Surrogate-model predictions

cubic LaRh2(111) grown on cubic PdCu3(111) was studied in estimated r2SCAN+rVV10, where its separation work equals 2.91 J/m2. Within estimated r2SCAN+rVV10, I4/mmm MoSi2(101) on Pm-3m RuAl(100) is found to have a separation work of 5.93 J/m2. bcc Ta(110) grown on cubic V3Si(100) was studied in estimated r2SCAN+rVV10, where its separation work equals 4.61 J/m2. tetragonal Zr2Si(211) grown on AlB2-type ThNi2(0001) was studied in estimated r2SCAN+rVV10, where its separation work equals 4.24 J/m2. hexagonal ZnO(10-10) grown on zircon-type GdVO4(110) was studied in estimated r2SCAN+rVV10, where its separation work equals 1.01 J/m2. L10 NbIr(100) grown on perovskite LaRhO3(001) was studied in estimated r2SCAN+rVV10 (remark: this method failed a lab check: work of separation), where its separation work equals 4.48 J/m2. Within estimated r2SCAN+rVV10, Sc(0001) on GeO2(0001) (quartz structure) (remark: this method failed a lab check: a work of adhesion's change between two substrates) is found to have an ideal work of separation (W_sep) of 3.59 J/m2. cubic TiC(100) grown on cubic BaNbO3(100) was studied in estimated r2SCAN+rVV10, where its separation work equals 1.76 J/m2. CsCl-type NdHg(111) grown on trigonal IrGe4(0001) was studied in estimated r2SCAN+rVV10, where its separation work equals 2.51 J/m2. α-Ti3SiC2(0001) grown on AlB2-type ThNi2(0001) was studied in estimated r2SCAN+rVV10, where its separation work equals 5.17 J/m2. Within estimated r2SCAN+rVV10, TiN(001) on NiSi2(111) (fluorite structure) (remark: this method has passed no lab check, and failed one on pairs that react) is found to have an ideal work of separation (W_sep) of 1.7 J/m2. Fm-3m Ir(110) on Pm-3m VIr3(100) was studied in estimated r2SCAN+rVV10, where its separation work equals 6.32 J/m2. Bi(0001) on ZnWO4(010) (wolframite structure) was studied in estimated r2SCAN+rVV10 (remark: this method failed a lab check: a work of adhesion's change between two substrates), where its ideal work of separation (W_sep) equals 0.32 J/m2. Within estimated r2SCAN+rVV10, fcc Co(110) grown on cubic Mo3Si(111) is found to have a separation work of 4.89 J/m2. Fm-3m TaC(100) on Pbcn V2C(111) was studied in estimated r2SCAN+rVV10, where its separation work equals 3.37 J/m2. Within estimated r2SCAN+rVV10, In(101) on TaC(110) (rock salt structure) (remark: this method has passed no lab check, and failed one on pairs that react) is found to have an ideal work of separation (W_sep) of 2.52 J/m2.